CS [P63/mmc] (temperature: 300) was studied in ML-r2SCAN+rVV10, where its mean lattice thermal conductivity with one isotope of each element at 300 K by the Boltzmann equation in r2SCAN equals 34 W/(m K). The (001) surface of BaSrInCuSe4 [I-42m] was studied in ML-r2SCAN+rVV10, where its ionization energy equals 5.3 eV. Within ML-r2SCAN+rVV10 with HSE06 band edges, CuZn(110) on TiO2(100) (rutile structure) is found to have an electron barrier of 0.3 eV. the PdBi2/single-layer PdSe2 junction was studied in ML-r2SCAN+rVV10, where its unrelaxed work of separation equals 0.4 J/m². the (102) orthorhombic CoRuAs surface [Pnma] was studied in ML-DFT-PBEsol, where its work function equals 4.7 eV. Ge0.875Sn0.125/In0.125Al0.75Ga0.125P on GaAs0.375P0.625(001) was studied in ML-HSE06 + SOC (remark: this method failed a lab check), where its hole barrier from the first layer into the second equals 1.9 eV. hexagonal SrSc27Os9C37 [P-62m] was studied in ML-r2SCAN+rVV10, where its formation energy equals -0.6 eV per atom. the (10-11) 2H delafossite CuCrO2 surface (from the bulk band edges) was studied in ML-DFT-r2SCAN, where its ionization energy equals 4.2 eV.